A fitted model's guesses for materials that may not exist (not first-principles results).

## MgGeS2 in Pmc21, at 300 K
ML-r²SCAN results
isotopically pure lattice thermal conductivity: 6 W m⁻¹ K⁻¹

## interface between Zn(0001) and LiYF4(112)
ML-r2SCAN+rVV10 with HSE06 band edges results
Schottky barrier to the conduction band: 3.8 eV

## monoclinic Na3La6Zr16Sb3O48 in #14
ML-HSE06 results
remark: without LO-TO splitting
highest optical phonon frequency at Γ: 831 cm^-1

## amorphous Bi63Ti37 oxide
ML-r2SCAN+rVV10 results
remark: a learned potential made the glass
ΔE_f: -2.2 eV/atom

## non-crystalline Ti0.56Ta0.36Si0.08O2.18
an ML model of a learned potential results
density: 5.1 g/cm³

## tetragonal Ni2ZnGeS4 in #82
ML-r²SCAN results
static ε_r: 14

## interface between CuZn(110) and Si-terminated La2SiO5(010)
ML-r2SCAN+rVV10 with HSE06 band edges results
Schottky barrier to the conduction band: 2.3 eV

## orthorhombic Sb2S3(100)/tetragonal Ba2ZrO4(001)
ML-r2SCAN+rVV10 results
remark: this method failed a lab check
interface separation energy: 0.4 J/m2

## tetragonal Mg8CuRh2Al3 in #123
ML-r²SCAN results
shear modulus: 39 GPa

## non-crystalline Si0.67Al0.33O1.835
ML-r2SCAN+rVV10 results
remark: a learned potential made the glass
Young's modulus (Y): 78 GPa

## ZrV2Se4 in C2/m
ML-r2SCAN+rVV10 results
shear modulus: 43 GPa

## amorphous Al2O3 covered by crystalline Ti3Au
ML-r²SCAN results
remark: a learned potential made the glass; this method failed a lab check
WF_eff: 3.8 eV